Formula & Space group & Case & Theory & Remark & Result \\
\hline
HfAlSi & Cmcm & (001) facet & ML-DFT (r2SCAN) & - & r²SCAN ΔE_ads(O) -1.82 eV \\
CsCl-type YbPd(110)/TiO2(110) [P42/mnm] interface & - & - & ML-r²SCAN+rVV10 with HSE06 band edges & this method failed a lab check & Schottky barrier to the conduction band 0.38 eV \\